Surrogate-model predictions

ML-predicted r2SCAN+rVV10 gives Im3̄m W(110) deposited on P6₃/mmc PtSb(101̄1) a work of separation (WoS) of 3.41 J m⁻².
ML-predicted r2SCAN+rVV10 predicts that P4/nmm LaSF(101) deposited on Fd3̄m C(100) has a work of separation (WoS) of 1.61 J m⁻².
ML-predicted r2SCAN+rVV10 predicts that P4₁2₁2 SiO₂(100) deposited on Fm3̄m AgBr(110) has a work of separation (WoS) of 1.09 J m⁻².
ML-predicted r2SCAN+rVV10 predicts that Tl(0001) on MoN(0001) (remark: this method has passed no lab check, and failed one on pairs that react) has an interfacial cleavage energy of 1.34 J m⁻².
ML-predicted r2SCAN+rVV10 predicts that P6₃/mmc YSF(101̄0) deposited on R3̄c Al₂O₃(0001) has a work of separation (WoS) of 0.79 J m⁻².
ML-predicted r2SCAN+rVV10 predicts that Im3̄m Li(111) deposited on P4/nmm LaOBr(001) (remark: this method failed a lab check: work of separation) has a work of separation (WoS) of 0.35 J m⁻².
ML-predicted r2SCAN+rVV10 predicts that Ta(110) on B-terminated ScB₂(0001) (remark: this method has passed no lab check, and failed one on pairs that react) has an interfacial cleavage energy of 7.71 J m⁻².
ML-predicted r2SCAN+rVV10 gives P6₃/mmc Ta₄AlC₃(0001) deposited on Fm3̄m Pt(100) a work of separation (WoS) of 6.58 J m⁻².
ML-predicted r2SCAN+rVV10 gives Pm3̄m ThRh₃(110) deposited on Imma BaAg₂(011) a work of separation (WoS) of 2.41 J m⁻².
ML-predicted r2SCAN+rVV10 predicts that Cmce Ga(111) on P42/mnm MnO2(100) (remark: this method failed a lab check: work of separation) has a work of separation (WoS) of 1.8 J m⁻².
ML-predicted r2SCAN+rVV10 gives P6/mmm LaCu2(0001) on I4/mmm NbPd3(112) a work of separation (WoS) of 3.16 J m⁻².
ML-predicted r2SCAN+rVV10 predicts that Pnma PdGe(011) deposited on Cmcm NbB(111) has a work of separation (WoS) of 2.99 J m⁻².
ML-predicted r2SCAN+rVV10 gives Pm3̄m YMg(100) deposited on Pm3̄m Ba₃SnO(110) a work of separation (WoS) of 0.86 J m⁻².
ML-predicted r2SCAN+rVV10 gives P63/mmc WSe2(0001) on P3121 AlAsO4(0001) a work of separation (WoS) of 0.32 J m⁻².
ML-predicted r2SCAN+rVV10 gives Pd(111) on NbSi₂(112̄1) (remark: this method has passed no lab check, and failed one on pairs that react) an interfacial cleavage energy of 4.55 J m⁻².
ML-predicted r2SCAN+rVV10 gives Pm-3m Ti3InN(110) on I4/mmm In(110) a work of separation (WoS) of 2.83 J m⁻².